# Learned estimates of DFT results for possibly hypothetical materials (not calculations)

Ti2Pd4Sb3Si (space group P-4m2) / ML-DFT (r2SCAN) / figure of merit ρλ along the optimal transport axis: 21.6 ×10⁻¹⁶ Ω m²